Estimates for ideal, clean interfaces

Compound, Method, Remark, Interfacial work of separation [J m-2]
Fm-3m HfB12(100) on P21 HfZrO4(001) [ferroelectric hafnia (100)], ML-predicted r2SCAN+rVV10, this method failed a lab check: work of separation, 2.5
R-3c Zr3O(10-11) on I4mm BaSrTi2O6(110) [perovskite (100)], ML-predicted r2SCAN+rVV10, this method failed a lab check: work of separation, 2.69
C2/c bismuth dioxide (111)/P-3m1 magnesium bromide (0001), ML-predicted r2SCAN+rVV10, -, 0.25
P4/nmm thulium oxyiodide (001)/Pnma BiCuS2 (001), ML-predicted r2SCAN+rVV10, -, 0.25
Fm-3m Co2FeAl (110)/Pnma gadolinium scandate (001), ML-predicted r2SCAN+rVV10, this method failed a lab check: work of separation, 1.94
Pm-3m HoMg (100)/Pmc21 AlGaN2 (010) [wurtzite (10-10)], ML-predicted r2SCAN+rVV10, this method failed a lab check: work of separation, 2.95
P63/mmc cadmium (10-10)/Pnma sodium magnesium fluoride (001), ML-predicted r2SCAN+rVV10, this method failed a lab check: work of separation, 0.34
I4/mcm dihafnium silicide (101)/P-3m1 magnesium bromide (0001), ML-predicted r2SCAN+rVV10, this method failed a lab check: work of separation, 0.43
Pm-3m NbRh3 (100)/P63/mmc beryllium (0001), ML-predicted r2SCAN+rVV10, -, 4.83
Im-3m Mo(100) on Immm RbO(001), ML-predicted r2SCAN+rVV10, this method failed a lab check: work of separation, 0.32
Fm-3m calcium selenide (100)/P21/c Ag2SiS3 (001), ML-predicted r2SCAN+rVV10, -, 0.47
F-43m CuI(111)B on Fm-3m Na2Te(111), ML-predicted r2SCAN+rVV10, -, 0.39
P-3m1 Sc2C(0001) on Im-3m Li(100), ML-predicted r2SCAN+rVV10, -, 1.36
P4/nmm thorium oxytelluride (001)/I-42d zinc tin antimonide (100), ML-predicted r2SCAN+rVV10, -, 0.18
Pnma Rb2ZnCl4(010) on Pnma PbBr2(101), ML-predicted r2SCAN+rVV10, -, 0.36
P4/mmm platinum manganese (001)/Pm-3m ScPd3 (111), ML-predicted r2SCAN+rVV10, -, 3.42